About these data: all values are estimated by a machine-learned model of the named method and are neither calculated nor measured. Some random noise has been added.

For the interfacial dopant segregation energy for the Zn_Si substitutional defect placed at the Rh-on-SiGe (100) interface (remark: an idealized interface), the estimated r2SCAN meta-GGA value is -1.0 eV.
Evaluating the segregation energy (final minus initial energy as the dopant leaves the semiconductor interior for the best interface site) for an interface between Co and Si (100) containing Sb occupying one Si site (remark: an idealized interface) with estimated r2SCAN meta-GGA gives -0.8 eV.
For a single Zn interstitial in the interfacial region of Al/Si (110) (remark: an idealized interface), estimated r2SCAN meta-GGA gives the energy of segregation (dopant at the optimal interface site minus dopant in the semiconductor) as about -2.4 eV.
Within the estimated r2SCAN meta-GGA approximation, the segregation energy per atom (most stable interface position minus a position inside the semiconductor) for substitutional Mg at the interface between IrSn2 and SiGe (100) (remark: an idealized interface) takes the value about -2.5 eV.
Estimated r2SCAN meta-GGA | an extra Mn atom between lattice sites at the junction of Ir2Si and Ge (111) (remark: an idealized interface) | bulk-to-interface segregation energy | -2.73 eV
Note on interstitial Mo sitting between the Nb5Si3 (relaxed from COD 1528784) film and the SiGe (100) surface (remark: an idealized interface): solute segregation energy (energy with the dopant at its preferred interface site less that with it in the semiconductor) with estimated r2SCAN meta-GGA is -2.9 eV.
Evaluating the interface segregation energy (lowest-energy interface site minus semiconductor bulk site) for Al occupying one Si site where Ti meets Si (100) (remark: an idealized interface) with estimated r2SCAN meta-GGA gives about -1.4 eV.
Turning to the Al-on-Ge substitution at the interface of Ge (110) with an overlayer of ZrSi2 (remark: an idealized interface), the estimated r2SCAN meta-GGA segregation energy (minimum dopant energy over interface sites minus its energy within the semiconductor) amounts to -0.2 eV.
Going by estimated r2SCAN meta-GGA, the dopant segregation energy (positive if the dopant prefers the semiconductor interior to every interface site) for an interface between Al and SiGe (100) containing substitutional Sb (remark: an idealized interface) should be about -0.7 eV.
The table lists the estimated r2SCAN meta-GGA best-site segregation energy (interface minus semiconductor interior) for a single Fe interstitial placed at the RhSi (FeSi type)-on-Ge (100) interface (remark: an idealized interface) as -2.4 eV.
Within estimated r2SCAN meta-GGA, the interface segregation energy for the S_i defect located at the Si (100)/Cr3Ga boundary (remark: an idealized interface) comes to -3.02 eV.
The estimated r2SCAN meta-GGA value of the minimum segregation energy (interface minus semiconductor interior, at the most favourable site) for the Pt_i defect at the plane of contact between Zr5Si3 and Si (111) (remark: an idealized interface) is -1.9 eV.
For the dopant segregation energy (positive if the dopant prefers the semiconductor interior to every interface site) of Bi on the Si sublattice placed at the HfRu-on-Si (110) interface (remark: an idealized interface), estimated r2SCAN meta-GGA yields -2.0 eV.
The interfacial segregation energy obtained with estimated r2SCAN meta-GGA for the Zr3Au/Si (110) interface with one Zn atom in an interstitial position (remark: an idealized interface) is about -1.68 eV.
With exchange and correlation described by estimated r2SCAN meta-GGA, the best-site segregation energy (interface minus semiconductor interior) for substitutional B on the Si site at the buried interface of IrGa-covered SiGe (110) (remark: an idealized interface) is -0.3 eV.
We consider an interstitial Pt atom where a-Y2O3 meets Si (100) (remark: an idealized interface; a learned potential made the glass), for which the estimated r2SCAN meta-GGA segregation energy (energy change on moving the dopant from inside the semiconductor to its most stable interface site) is -0.7 eV.
What does estimated r2SCAN meta-GGA give for the solute segregation energy (energy with the dopant at its preferred interface site less that with it in the semiconductor) of interstitial vanadium at the interface that Si (100) forms with a-Hf2La2O7 (remark: an idealized interface; a learned potential made the glass)? about -0.2 eV.
As for one B atom in place of a host Si atom at the interface of a-Ho2Si2O7 on Si (100) (remark: an idealized interface; a learned potential made the glass), the segregation energy per dopant atom with estimated r2SCAN meta-GGA comes out at -0.51 eV.
